Estimates for ideal, clean interfaces

compound	functional	separation work [J/m^2]
MgTe(11$\bar{2}$0) (P6$_{3}$mc) on WO$_{3}$(001) (P4/nmm)	ML-predicted r2SCAN+rVV10	0.9
Mg$_{2}$GeO$_{4}$(110) (Fd$\bar{3}$m) on CuInSe$_{2}$(110) (I$\bar{4}$2d)	ML-predicted r2SCAN+rVV10	1.35